README: all listed values are machine-learned estimates of what the stated method would give and should not be cited as calculations or measurements. Some random noise has been added.

In this work, the Eb (positive = bound) for neutral defects for the v_O–Cd_In center in InGaZnO₄ (P2/m, #10, modeled as an ordered alloy) at the estimated HSE06 level is 2.88 eV.
For Mn on Ge's site next to interstitial Ti in diamond-cubic Ge (Fd-3m), we find the estimated HSE06 binding energy (positive if they attract) (between neutral defects) to be 2.7 eV.
Property: relaxed separation energy per unit area; system: Mo (110) on Mo-ended cubic perovskite-structured SrMoO3 (001) with an amount of carbon equivalent to 0.22 ML trapped beneath the film (remark: this method has passed no lab check, and failed one on pairs that react); estimated r2SCAN+rVV10 value: 2.41 J/m^2.
Turning to silicon on a host lattice site at the interface that Ge (111) forms with WNi4 (relaxed from COD 1523560) (remark: an idealized interface), the estimated r2SCAN segregation energy amounts to -0.6 eV.
Going by estimated r2SCAN, the segregation energy (best interface site versus semiconductor bulk, negative values favour pile-up) for an extra chromium atom between lattice sites where a-ScTaO4 meets Si (100) (remark: an idealized interface; a learned potential made the glass) should be -0.09 eV.
The attachment energy (one extra neutral interstitial joining a neutral cluster, positive if bound) obtained with estimated HSE06 for the complex formed when one zirconium atom in an interstitial position joins the Al3V complex in germanium is about 2.1 eV.
Estimated HSE06 attachment energy (one extra neutral interstitial joining a neutral cluster, positive if bound) for the vacancy-centred Sb3V cluster in diamond cubic Si (Fd-3m) with an extra molybdenum atom between lattice sites attached: 1.98 eV.
We report the estimated HSE06 binding energy (positive means attraction) for neutral pair from neutral constituents for a missing O atom next to a Cr-for-Hf substitution in monoclinic ordered Hf0.5Zr0.5O2 (Pc, ordered mixed crystal) as about 3.3 eV.
Based on estimated r2SCAN, the segregation energy (final minus initial energy as the dopant leaves the semiconductor interior for the best interface site) for NiSi2 (fluorite type) on Ge (110) with a substitutional beryllium atom at the interface (remark: an idealized interface) is estimated at about -0.7 eV.
The estimated HSE06 result for the pairing energy (neutral defects, isolated defects minus complex) of a fluorine interstitial defect paired with a germanium-on-silicon substitution (F_i–Ge_Si) in hafnon (HfSiO4) is 1.17 eV.
The value we adopt for the estimated HSE06 binding energy (cost of moving the two defects far apart, all species neutral) of a single Mo vacancy directly beside nickel at a site normally held by Te in MoTe2 monolayer is 2.4 eV.
The short answer is that the estimated HSE06 trapping energy (energy released when the neutral cluster binds one more neutral interstitial) for diamond-cubic Ge containing a single sulfur interstitial attached to the ZnV cluster is about 4.34 eV.
With the estimated r2SCAN functional, the segregation energy for Er (hcp) on Si (110) with the nickel interstitial at the interface (remark: an idealized interface) works out to -2.23 eV.
The predicted relaxed work of separation (impurity left on the energetically preferred surface) for a film of Au (111) on FeSi-structured RhSi (001) with an amount of sulfur equivalent to 0.27 ML at the interface (remark: this method has passed no lab check, and failed one on pairs that react), using estimated r2SCAN+rVV10, is about 0.90 J/m^2.
